Estimated by a model fitted to DFT

Q: What does ML-predicted HSE06 give for the Cd_In–Ta_In pair in zinc-blende indium monophosphide?
A: The E_bind ((Cd_In–Ta_In)[0] formed from Cd_In[-1] + Ta_In[+1], energy released on pairing) is 0.34 eV.

Task: estimate the estimated HSE06 result for the Ba_Si–Zr_Si pair in beta-trisilicon tetranitride.
Answer: E_bind ((Ba_Si–Zr_Si)[-1] formed from Ba_Si[-1] + Zr_Si[0], energy released on pairing) 0.56 eV

Q: What does estimated HSE06 give for the Ca_Zn–La_Zn pair in wurtzite zinc monoxide?
A: The E_bind (E_F at the VBM, energy released on pairing) is 0.01 eV.

Task: estimate the estimated HSE06 result for the O_As–W_Ga pair in zinc-blende gallium monoarsenide (No. 216).
Answer: E_bind ((O_As–W_Ga)[-1] formed from O_As[-1] + W_Ga[0], energy released on pairing) 1.04 eV